YCa (P-6m2) was studied in ML-r²SCAN+rVV10, quasi-harmonic to first order, where its r²SCAN orientation-averaged coefficient of linear thermal expansion at 300 K equals 13 ppm/°C. Within ML-r²SCAN+rVV10, Ra2ZnSb2 (Ibam) is found to have an average linear thermal expansivity at T = 300 K of 15 ppm/°C. Within ML-r²SCAN, quasi-harmonic to first order, ZnAs4IrPd3 (P2/m) is found to have a r²SCAN orientation-averaged coefficient of linear thermal expansion at 300 K of 11 ppm/°C. Within ML-r²SCAN, quasi-harmonic to first order, BaPd2GeAs (I4/mmm) is found to have a r²SCAN orientation-averaged coefficient of linear thermal expansion at 300 K of 16 ppm/°C. YSi2 (P6/mmm) was studied in ML-r2SCAN, where its average linear thermal expansivity at T = 300 K equals 20 ppm/°C. Within ML-r²SCAN, quasi-harmonic to first order, Ca12CuSi3Rh2 (C2/m) is found to have a r²SCAN orientation-averaged coefficient of linear thermal expansion at 300 K of 15 ppm/°C. Within ML-r²SCAN+rVV10, Ca8Mn15BeP16 (P21/c) is found to have an average linear thermal expansivity at T = 300 K of 12 ppm/°C. Al2Si2O7 (C2/c) was studied in ML-r²SCAN, quasi-harmonic to first order, where its r²SCAN orientation-averaged coefficient of linear thermal expansion at 300 K equals 2 ppm/°C. Sc2ZrO5 (P-62c) was studied in ML-r2SCAN, where its average linear thermal expansivity at T = 300 K equals 7 ppm/°C. AgAlO2 (R-3m) was studied in ML-r2SCAN, where its average linear thermal expansivity at T = 300 K equals 7 ppm/°C. Within ML-r2SCAN, CaTe (Fm-3m) is found to have an average linear thermal expansivity at T = 300 K of 14 ppm/°C. Within ML-r2SCAN, SrZrNb4C6 (C2/m) is found to have an average linear thermal expansivity at T = 300 K of 7 ppm/°C.